F-43m BeSe(110) on F-43m InAs(110) | ML-r²SCAN+rVV10 (remark: this method failed a lab check) | ideal work of separation (W_sep) 0.29 J/m^2
amorphous As14Sb12S62Te12 | an ML model of a learned potential | density ρ 3.58 g/cm3
AlIn4Mg3 (space group No. 139), (301) surface plane | ML-r²SCAN | work function φ 3.85 eV
AgGaTeSe (space group I212121), Ni on Te's site | ML-r²SCAN+rVV10 with HSE06 band edges (remark: further charges may be stable) | E(+/0) - E_VBM 0.28 eV